Estimates, from a fitted model

# ML-estimated highest Raman-active frequency [cm⁻¹]; ML-estimated Debye temperature θ_D [K]; ML-estimated thermal conductivity k [W/m·K]
SrH2GaBrO3 (C2/m, no. 12) | 2635, 309, 1.91
BaOs2Ru4O11 | 712, 426, 4.50
ScAu0.08Cu0.92As2 | 250, 278, 16.7
LiCuSb | 299, 306, 49.2
Zn0.97Mg0.014Fe0.01Ca0.003Ba0.003CO3 | 1459, 535, 3.33
Sm3Dy2As5 | 200, 294, 3.15
Ni2GeS4 | 404, 354, 3.22
Rb2ReH9 | 2013, 204, 1.65
HfTaN3 | 803, 472, 6.9
CuPt(BS3)2 | 818, 311, 6.0
Rb2AgBCl6 (Fm-3m, no. 225) | 692, 158, 0.438
GaTe2I | 235, 150, 1.29
LaNbC | 648, 288, 9.0
La2ZnRuO6 (P2_1/c, no. 14) | 666, 372, 2.47
AsRu3Br12 | 320, 135, 0.81
Mn0.73Sr0.27CuO2 | 613, 359, 2.67